Estimated by a model fitted to DFT

crystal & functional & remark & result \\
\hline
SiC(111)A [F$\bar{4}$3m] deposited on cubic ZrO$_2$(111) & ML-estimated r2SCAN+rVV10 & - & interface separation energy 3.1 J/m2 \\
Sc$_2$O$_3$(100) deposited on CaO(100) & ML-estimated r2SCAN+rVV10 & - & interface separation energy 1.3 J/m2 \\
TiO(201) deposited on NbP(101) & ML-estimated r2SCAN+rVV10 & - & interface separation energy 2.8 J/m2 \\
LaMg(110) deposited on hexagonal BN(0001) & ML-estimated r2SCAN+rVV10 & this method failed a lab check: work of separation & interface separation energy 0.4 J/m2 \\
Dy(10$\bar{1}$0) deposited on Ba$_2$SnO$_4$(001) & ML-estimated r2SCAN+rVV10 & this method failed a lab check: work of separation & interface separation energy 1.4 J/m2 \\
Ni(111) coating on baddeleyite-structured ZrO$_2$($\bar{1}$11) & ML-estimated r2SCAN+rVV10 & this method failed a lab check: a work of adhesion's change between two substrates & work of interfacial separation per unit area 1.5 J/m2 \\
Fm-3m Rh(110) on Pm-3m RuAl(110) & ML-estimated r2SCAN+rVV10 & - & interface separation energy 4.4 J/m2 \\
cubic HfO$_2$(111) deposited on K$_3$Bi(0001) & ML-estimated r2SCAN+rVV10 & - & interface separation energy 0.6 J/m2 \\
YZn(100) deposited on Mo$_2$C(101) & ML-estimated r2SCAN+rVV10 & - & interface separation energy 3.8 J/m2 \\
Ni(001) on SiC(11−20) (4H structure) & ML-estimated r2SCAN+rVV10 & this method failed its lab check & work of interfacial separation per unit area 3.8 J/m2 \\
Pm-3m ZrRu(111) on Amm2 BaTiO3(010) & ML-estimated r2SCAN+rVV10 & this method failed a lab check: work of separation & interface separation energy 2.1 J/m2 \\
LaRh(010) deposited on Ca$_3$PN(110) & ML-estimated r2SCAN+rVV10 & this method failed a lab check: work of separation & interface separation energy 0.9 J/m2 \\